Estimates, from a fitted model

compound | ML-estimated lattice thermal conductivity [W/(m K)]
Al0.49Ga0.51As | 27
Pbam Al2Zn5Sb6 | 3.0
PrRu4Sn12 (#204) | 1.4
SeSnSr | 2.0
Sr0.98Fe4In12.03Sn0.05 | 1.6
Ge0.2Te0.8P2Ru | 6.1
In2N4Sr3 | 3.3
AuSb2Te | 0.9
MoNiP2 | 16
GeSnTe3 | 0.8
Al5SnSr5 | 1.8
OSeTi | 3.8
Pd0.85PB0.06Sb0.94 (#216) | 4.4
GeS4Sb2 | 0.9
Be2Sb2Yb | 6.5
Ge2In2Sr | 3.1